A fitted model's guesses for possibly hypothetical materials (not calculations)

Q: What does ML-r2SCAN+rVV10 give for a-SrPBaON (27.5 at.% Sr, 11.3 at.% P, 10.3 at.% Ba, 20.3 at.% O and 30.5 at.% N) (remark: a learned potential made the glass)?
A: The elastic modulus is 48.3 GPa.

Q: What does ML-r2SCAN+rVV10 give for amorphous titanium niobium tantalum oxide (Nb/(Ti+Nb+Ta) = 0.29, Ta/(Ti+Nb+Ta) = 0.09) (remark: a learned potential made the glass)?
A: The elastic modulus is 103 GPa.

Q: What does ML-r2SCAN meta-GGA give for Hf-Ta-P-Mg metallic glass (15 at.% Ta, 14 at.% P and 13 at.% Mg, balance Hf) (remark: a learned potential made the glass; the modulus is about 15% above a fully relaxed glass's)?
A: The elastic modulus is 111 GPa.

Q: What does ML-r2SCAN+rVV10 give for amorphous tantalum germanium oxide (Ta0.82Ge0.18O2.41) (remark: a learned potential made the glass)?
A: The elastic modulus is 87 GPa.

Task: estimate the ML-r2SCAN+rVV10 result for amorphous Ge45Si33Se22 (remark: a learned potential made the glass).
Answer: elastic modulus 72 GPa

Q: What does ML-r2SCAN+rVV10 give for amorphous Bi51Al49 oxynitride with 22% N (remark: a learned potential made the glass)?
A: The elastic modulus is 83 GPa.

Q: What does ML-r2SCAN+rVV10 give for amorphous Si71B14P8Al7 oxide (remark: a learned potential made the glass)?
A: The elastic modulus is 59 GPa.

Q: What does ML-r2SCAN+rVV10 give for amorphous Hf62Y38 oxynitride with 50% N (remark: a learned potential made the glass)?
A: The elastic modulus is 135 GPa.